Approximate values: calculated results with some random noise added.

The CBM of In0.25Ga0.75As relative to GaAs that approximate hybrid DFT (HSE06) assigns to the In0.25Ga0.75As/GaAs(001) heterojunction is -0.4 eV.
For a system consisting of Ga_Sb in zinc-blende GaSb (remark: Ga_Sb(0) may not be converged; Ga_Sb(-1) may not be converged), the approximate hybrid DFT (HSE06) acceptor ionization energy (0/−1) is about 0.14 eV.
Within the approximate DFT (r2SCAN) approximation, the impurity energy in bulk Si0.5Ge0.5 relative to bulk silicon for interstitial Li at the Si0.5Ge0.5/Si(001) interface (1.69×10¹⁴/cm²) (remark: the alloy is an ordered stand-in) takes the value -0.05 eV.
What does approximate r²SCAN (VASP, unrelaxed) give for the segregation energy relative to the bulk of As at film void site 3 (neighbors Ti ×2, Si ×6) in a-Ti0.50Si0.50/Si contact stack sample #6? about 3.41 eV.
The value we adopt for the approximate DFT (r2SCAN) impurity segregation energy (interface minus bulk GaAs) of Sn replacing Ga or In at the interface of In0.5Ga0.5P grown on GaAs(001) (0.78×10¹⁴/cm²) is -0.08 eV.
If approximate DFT (r2SCAN) is used for vacancy-assisted diffusion of substitutional Pd on Mo sites in bcc Mo, the resulting 3D migration barrier is about 1.3 eV.
Entry for Si replacing Ga or In at the interface of In0.25Ga0.75As grown on GaAs(001) (0.78×10¹⁴/cm²): approximate DFT (r2SCAN) impurity segregation energy (interface minus bulk GaAs) = about 0.0 eV.
This section concerns vacancy-assisted diffusion of substitutional Ti on Rh sites in fcc Rh, whose activation energy of the diffusion coefficient in approximate DFT (r2SCAN) is 3.70 eV.
For a Σ3(111) twin boundary in molybdenum with oxygen atoms occupying interstitial positions 2 and 3, we find the approximate r²SCAN (Ansatz, relaxing) per-defect segregation energy to be about -2.12 eV.
The approximate DFT (r2SCAN) prediction for the complex binding energy (energy released on pairing) for S_N^{+1} + Ti_Al^{0} → (S_N–Ti_Al)^{+1} of the Ti_Al–S_N pair in wurtzite AlN is 0.59 eV.
With the approximate hybrid DFT (HSE06) functional, the E_CBM - E(−1/−2) for the C_i–B_C pair in cubic C (Fd-3m, no. 227) works out to about 0.2 eV.
Checked the approximate DFT (r2SCAN) segregation energy at the most favourable site for a solid solution of mercury in gold at a temperature of 650 K and got -0.2 eV.
For the 3D migration barrier for Ta_i migration in bixbyite Sc2O3 (doubly positive, unpaired electrons: 3) (remark: If the spin changes on the way, to 1 unpaired electrons, the barrier in r2SCAN could be as low as 2.02 eV; If the spin changes on the way, to 1 unpaired electrons, the barrier in HSE06 could be as low as 2.12 eV), the approximate DFT (r2SCAN) value is about 2.37 eV.
Question: For Al on Ga's site next to Hf on In's site in InGaZnO4 (P2/m, an ordered alloy), what is the complex binding energy (energy released on pairing) for EF at midgap in approximate hybrid DFT (HSE06)? Answer: about 0.5 eV.
The approximate hybrid DFT (HSE06) functional places the metastable donor ionization energy (+1/0) for the V_Ti–La_Sr pair in tetragonal SrTiO3 (I4/mcm, no. 140) (remark: sensitive to the host's soft mode; the perfect host can distort, which the reference lacks; the host may rearrange around La_Sr–v_Ti(+1); the host may rearrange around La_Sr–v_Ti(0); La_Sr–v_Ti can rearrange into a lower defect) at about 1.61 eV.
The entry for vacancy-assisted diffusion of substitutional As on N sites in zinc-blende BN (singly positive) records the approximate DFT (r2SCAN) highest solute-jump saddle-point energy Esp as 4.40 eV.
